orthorhombic CsLi2Cl3(010) (Pbcn, orthorhombic) was studied in ML-r2SCAN+rVV10, where its ionization potential (IP) equals 6.79 eV.
orthorhombic LiAl2TaMo2N6(310) (Cmcm, orthorhombic) was studied in ML-r²SCAN, where its ionization potential (IP) equals 3.77 eV.
tetragonal Ra2CeO4(101) (I4/mmm, tetragonal) was studied in ML-GGA-PBEsol, where its ionization potential (IP) equals 3.84 eV.
The (212) surface of K2SiSb2 (P-1) was studied in ML-r²SCAN, where its ionization potential (IP) equals 3.25 eV.
Within ML-r²SCAN, cubic Ag3TaSe4(100) (P-43m, cubic) is found to have an ionization potential (IP) of 4.48 eV.
Within ML-r²SCAN, rhombohedral Na15CuMo8O32(01-12) (R-3m, rhombohedral) is found to have an ionization potential (IP) of 3.84 eV.
The (01-13) surface of Na9W3SbS16 (P3m1) was studied in ML-r²SCAN, where its ionization potential (IP) equals 5.17 eV.
Within ML-r2SCAN+U, the (101) surface of SrCr2O5 (Pmmn) is found to have an ionization potential (IP) of 5.00 eV.
Within ML-r²SCAN, the (010) surface of NaAlSi2As4 (Pc) is found to have an ionization potential (IP) of 4.79 eV.
Within ML-r2SCAN+rVV10, the (001) surface of K4Ag2InAlAs4 (I222) is found to have an ionization potential (IP) of 1.88 eV.
The (110) surface of Ba2MgO3 (Immm) was studied in ML-r²SCAN, where its ionization potential (IP) equals 3.32 eV.
Within ML-r2SCAN+rVV10, the (110) surface of BaGeSe2 (Pmc21) is found to have an ionization potential (IP) of 4.07 eV.
Within ML-r²SCAN, trigonal Mg2Sb2Ru2O9(0001) (P-3c1, trigonal) is found to have an ionization potential (IP) of 4.14 eV.
Within ML-r2SCAN+rVV10, cubic CsNaMoO4(100) (F-43m, cubic) is found to have an ionization potential (IP) of 6.45 eV.
The (111) surface of CuGaNiO2(VO4) (Cc) was studied in ML-r²SCAN, where its ionization potential (IP) equals 6.26 eV.
Within ML-r²SCAN, the (010) surface of ZnGaAlZrN4 (Pc) is found to have an ionization potential (IP) of 4.92 eV.
The (10-1) surface of Rb2GeB4O9 (P21) was studied in ML-r²SCAN, where its ionization potential (IP) equals 5.43 eV.
monoclinic Ce2Ta2TiCu5O16(100) (Cm, monoclinic) was studied in ML-r2SCAN+U, where its ionization potential (IP) equals 6.55 eV.
Within ML-r2SCAN+rVV10, triclinic Tl2CN2(01-1) (P-1, triclinic) is found to have an ionization potential (IP) of 4.65 eV.
Within ML-r²SCAN, the (0001) surface of CaPdUO6 (P312) is found to have an ionization potential (IP) of 5.55 eV.
orthorhombic Sr3VSe5(102) (Pnma, orthorhombic) was studied in ML-r2SCAN+D4, where its ionization potential (IP) equals 3.84 eV.
monoclinic Ba2Mo3O9(010) (Cc, monoclinic) was studied in ML-r²SCAN, where its ionization potential (IP) equals 4.01 eV.
orthorhombic As2O5(001) (Pccn, orthorhombic) was studied in ML-r²SCAN, where its ionization potential (IP) equals 9.23 eV.
Within ML-r²SCAN, the (10-1) surface of Na2LiAlH6 (Cm) is found to have an ionization potential (IP) of 4.79 eV.
Within ML-r²SCAN, the (021) surface of MnTiO3 (Cmcm) is found to have an ionization potential (IP) of 5.26 eV.
The (100) surface of Ca5Fe2(CO3)8 (P1) was studied in ML-r²SCAN, where its ionization potential (IP) equals 5.38 eV.
Within ML-r²SCAN, trigonal ScBi3S6(30-31) (P-31c, trigonal) is found to have an ionization potential (IP) of 5.68 eV.
The (111) surface of BaP2O6 (Pbam) was studied in ML-r2SCAN+rVV10, where its ionization potential (IP) equals 7.08 eV.
Within ML-r²SCAN, the (110) surface of Tl3AlS3 (P21/c) is found to have an ionization potential (IP) of 4.91 eV.
Within ML-r2SCAN+rVV10, monoclinic Na4PbGe2Te6(26-1) (C2, monoclinic) is found to have an ionization potential (IP) of 4.79 eV.
triclinic GaPTeS3(100) (P1, triclinic) was studied in ML-r2SCAN+rVV10, where its ionization potential (IP) equals 5.94 eV.
tetragonal Ca4As2Se(116) (P4_2/nmc, tetragonal) was studied in ML-r2SCAN+rVV10, where its ionization potential (IP) equals 3.60 eV.